Estimates, from a fitted model

Columns: ML-estimated formation energy [eV/atom]; ML-estimated volume per atom [Å³/atom]; ML-estimated room-temperature thermal conductivity [W m⁻¹ K⁻¹]
RbPt<sub>2</sub>F<sub>9</sub> -1.76 14.79 1.4
Cs<sub>8</sub>CuC<sub>3</sub>O<sub>11</sub> -1.79 21.8 0.9
CsSrN -0.42 29.1 1.4
I<sub>6</sub>K<sub>2</sub>Pd -0.83 38.0 0.69
Mn<sub>7</sub>Sb<sub>3</sub> -0.11 17.37 4.1
BaAl3 -0.27 25.1 16
Sc<sub>2</sub>O<sub>2</sub> -3.18 11.30 37
tetragonal HfF<sub>2</sub> (I4/mmm, #139) -3.04 12.89 6.4